formula; method; remark; static dielectric constant
Ta0.52La0.28Al0.2O2.02 glass; ML-r²SCAN; a learned potential made the glass; 18.1